Estimates, from a fitted model

Each compound, then its ML-estimated bulk modulus K [GPa]
Y0.04Mg2.96Sb2 is 39.0
Mg4Cl6O is 37.9
ScIr2O6 is 235
Zr4Bi2Ni is 97
KNiO is 41.3
Sm1.96Bi0.04Ir2Se7 is 89
Cs0.8Rb0.2Br is 15.6
BaSm6Zn3Fe2S15 is 73
Tb0.5Nd0.5H1.96 is 76
H3Mo is 128
ZrVMn is 129
Er3Mn2Ge3 is 93
BaGaPS4F2 is 34.0
Fe0.02Au0.98 is 174
CaW0.8Mo0.2O4 (space group #88) is 81
NaEuSc3Tl3S8 is 52
As2Nd4O9 is 92
Sr5CoAu2I2O14 is 77
N3Y7 is 86
YO2C2 is 93
C3O6Li8 is 38.5
Au2LuP is 114
Cd3AsH4O8 is 68
Sc6CrBi2 is 70
Na2RhO3 is 92
SeI4 is 9.8
B4Se is 123
Y9AlCo6O21 is 151
Ti0.15Zr0.85 (space group #194) is 91
Cs0.83Tl0.172Fe1.548Se2 (space group I4/mmm) is 23.2
Sb2.92P0.08Rh is 107
Ta6Nb3Pb2S21 is 61